Learned estimates of DFT results for real and hypothetical materials

When monoclinic La8NCu2 (C2/m, #12) is calculated with ML-r2SCAN, the volume per atom is 30 Å3/atom.